Machine-learning estimates, not calculations

We ran ML-predicted r2SCAN+rVV10 on a RbPrSe₂(0001)/Sn₂S₃(001) junction and found that its ideal work of separation is 0.4 J/m2.
When a MoB(001)/YNi₂(100) junction is calculated with ML-predicted r2SCAN+rVV10, the ideal work of separation is 4.1 J/m2.
We ran ML-predicted r2SCAN+rVV10 on a SrHCl(001)/CuInTe₂(001) junction and found that its ideal work of separation is 0.2 J/m2.
When an ilmenite-type CaSnO₃(011̄2)/TiS₃(001) junction is calculated with ML-predicted r2SCAN+rVV10, the ideal work of separation is 0.3 J/m2.
We ran ML-predicted r2SCAN+rVV10 on P213 CoSi(100) on I4/mcm Ba3TiS5(001) (remark: this method failed a lab check: work of separation) and found that its ideal work of separation is 1 J/m2.
When a LaTe(100)/SmRh(110) junction is calculated with ML-predicted r2SCAN+rVV10, the ideal work of separation is 1.5 J/m2.
We ran ML-predicted r2SCAN+rVV10 on P6/mmm NdGa2(10-11) on Fd-3m ZrW2(100) and found that its ideal work of separation is 3.6 J/m2.
When a KI(100)/La₂O₂Se(0001) junction is calculated with ML-predicted r2SCAN+rVV10, the ideal work of separation is 0.3 J/m2.
When P63/mmc Ho(10-10) on Cmcm YGe3(010) is calculated with ML-predicted r2SCAN+rVV10, the ideal work of separation is 3.3 J/m2.
We ran ML-predicted r2SCAN+rVV10 on a Pd(110)/HoS(100) junction and found that its ideal work of separation is 3 J/m2.
We ran ML-predicted r2SCAN+rVV10 on P6/mmm LaCu2(10-11) on I41/amd TaBO4(110) (remark: this method failed a lab check: work of separation) and found that its ideal work of separation is 1.2 J/m2.
We ran ML-predicted r2SCAN+rVV10 on Pm-3m TbHg(111) on Pm-3m Cu3Au(100) and found that its ideal work of separation is 2.7 J/m2.
When a Pt₂Si(112)/XeF₄(102̄) junction is calculated with ML-predicted r2SCAN+rVV10 (remark: this method failed a lab check: work of separation), the ideal work of separation is 2.3 J/m2.
When a GaGeTe(0001)/Y₂Si₂O₇(010) junction is calculated with ML-predicted r2SCAN+rVV10, the ideal work of separation is 0.4 J/m2.
We ran ML-predicted r2SCAN+rVV10 on a MoB₂(101̄1)/Ni₃P(110) junction and found that its ideal work of separation is 3.7 J/m2.
When a CaSc₂O₄(001)/BaS(100) junction is calculated with ML-predicted r2SCAN+rVV10, the ideal work of separation is 0.7 J/m2.
When a HfMo₂(110)/Bi₂Sn₂O₇(110) junction is calculated with ML-predicted r2SCAN+rVV10 (remark: this method failed a lab check: work of separation), the ideal work of separation is 3.6 J/m2.
When a RuO₂(101)/NiAl(111) junction is calculated with ML-predicted r2SCAN+rVV10, the ideal work of separation is 3.4 J/m2.
When P3112 V6C5(0001) on P6/mmm ThIr5(10-10) is calculated with ML-predicted r2SCAN+rVV10, the ideal work of separation is 4.8 J/m2.
When a tetragonal GeO₂(100)/Li₂PdO₂(011) junction is calculated with ML-predicted r2SCAN+rVV10, the ideal work of separation is 0.7 J/m2.
When Fm-3m YSe(100) on Pa-3 PdAs2(110) is calculated with ML-predicted r2SCAN+rVV10, the ideal work of separation is 1.7 J/m2.
When P4/mmm CoPt(001) on F-43m GaSb(110) is calculated with ML-predicted r2SCAN+rVV10 (remark: this method failed a lab check: work of separation), the ideal work of separation is 2.7 J/m2.
When Pnma PdSi(011) on Immm K2PtS2(011) is calculated with ML-predicted r2SCAN+rVV10 (remark: this method failed a lab check: work of separation), the ideal work of separation is 1 J/m2.
When a TaB(010)/ferroelectric orthorhombic ZrO₂(100) junction is calculated with ML-predicted r2SCAN+rVV10 (remark: this method failed a lab check: work of separation), the ideal work of separation is 3 J/m2.